Machine-learning estimates for materials that may not exist (not first-principles results):

At the ML-r2SCAN+rVV10 level, SbAsTe3 (space group P31c, trigonal) shows a hole mass of 0.226 m_e.
According to ML-r2SCAN+rVV10 with HSE06 band edges, Re(0001) on top of Nb2O5(100) has an electron barrier of 0.67 eV.
According to ML-r2SCAN+rVV10 with HSE06 band edges, Fm-3m TiN(100) on Pnma Sb2Se3(101) (remark: this method failed a lab check) has an electron barrier of 0.08 eV.
According to ML-r2SCAN+rVV10 with HSE06 band edges, 1L BiOBr contacted by graphite (remark: this method failed a lab check) has an electron barrier of -0.17 eV.
At the ML model of a learned potential level, amorphous Ge0.95Sc0.05O1.975 shows a density of 3.15 g/cm³.
According to ML-r²SCAN, amorphous Si0.65Ti0.2La0.08Sr0.07O1.89 (remark: a learned potential made the glass) has a static dielectric constant of 7.9.
According to an ML model of a learned potential, amorphous Ge23Si24S53 has a density of 2.31 g/cm³.
At the ML-r²SCAN level, the (102) surface of SrPtAuSn2 (space group P4/nmm) shows a work function of 3.86 eV.
According to ML-r²SCAN, SrIr12B6 (space group R-3m, rhombohedral) has an estimated band gap of 0.00 eV.
At the ML-r2SCAN+rVV10 level, amorphous As22Ge4Se74 (remark: a learned potential made the glass) shows a Young's modulus of 13.3 GPa.
At the ML-r2SCAN+rVV10 with HSE06 band edges level, 1L BiOBr contacted by HfN(100) (remark: this method failed a lab check) shows an electron barrier of -0.89 eV.
According to ML-r2SCAN with HSE06 band edges, V on Zn's site in Cu2ZnSiTe3S (space group Cm) (remark: further charges may be stable) has a transition level above valence band (+1/0) of 0.24 eV.
At the ML-r2SCAN+rVV10 level, amorphous S21P8Se32Ca39 (remark: a learned potential made the glass) shows a Young's modulus of 38.8 GPa.
According to ML-r2SCAN+rVV10 with HSE06 band edges, In(101) on top of MgSiN2(100) has an electron barrier of 3.08 eV.
At the ML-r²SCAN level, amorphous Nb0.79Al0.21O2.29 (remark: a learned potential made the glass) shows a static dielectric constant of 18.5.
According to ML-r2SCAN+rVV10 with HSE06 band edges, the monoclinic SrNb2O6(010)/tetragonal CuInS2(110) interface, lattice match 2 has a valence offset (film less substrate) of -2.76 eV.
At the ML-r2SCAN with HSE06 band edges level, RuB2 on top of F-terminated diamond(001) (remark: this method failed a lab check) shows an electron barrier of 1.58 eV.
According to ML-r²SCAN, the (01-12) face of TlSr6Tm2Ta3O18 (space group P-3, trigonal) (remark: 4f levels left out) has an ionization energy of 5.03 eV.
According to ML-r2SCAN+rVV10 with HSE06 band edges, cubic ZrMo2(110) deposited on rhombohedral RbTmS2(0001) (remark: this method failed a lab check; 4f levels left out) has an electron barrier of 2.89 eV.
At the ML-r2SCAN with HSE06 band edges level, PtSn2 on top of ZnSe(001) (remark: this method failed a lab check) shows an electron barrier of 1.15 eV.
At the ML-r²SCAN level, Sr2BaGe3O9 (space group P4/mmm, tetragonal) shows an electronic permittivity by r2SCAN of 4.21.
At the ML-RPBE level, the (001) face of HfNb4Ge4 (space group I4/m, tetragonal) shows an adsorption energy of O by RPBE of -1.55 eV.
At the ML-r²SCAN level, the (310) face of B2TiO5 (space group Cmc2_1, orthorhombic) (from the bulk band edges) shows an ionization energy of 7.82 eV.
At the ML-r²SCAN level, In2SiO3 (space group C2/c, monoclinic) shows a hole mass of 0.75 m_e.
According to ML-r2SCAN+rVV10, AlHfBO5 (space group P4/nmm, tetragonal) has an electron effective mass of 1.10 electron masses.
According to ML-r2SCAN+rVV10 with HSE06 band edges, the orthorhombic Gd3NbO7(010)/cubic Cs2PbCl6(111) interface (remark: 4f levels left out) has a valence offset (film less substrate) of 1.28 eV.
According to ML-r2SCAN+rVV10, amorphous As18S12Se29Te41 (remark: a learned potential made the glass) has a density of 4.83 g/cm³.
According to ML-r²SCAN, TaFe4Zn2Sn (space group P1, triclinic) has a bulk modulus of 133 GPa.
According to ML-r²SCAN, Ni15ZnSi24 (space group P3m1, trigonal) has a bulk modulus of 171 GPa.
At the ML-r2SCAN+rVV10 level, Fe(110) on PtSi(210) (MnP structure) (remark: this method failed a lab check) shows a work of separation of 3.49 J/m².
At the ML-r²SCAN level, La5Cu (space group P4/mmm, tetragonal) shows an estimated band gap of 0.00 eV.
According to ML-r2SCAN with HSE06 band edges, RhO2 on top of BP(110) (remark: this method failed a lab check) has an electron barrier of 1.30 eV.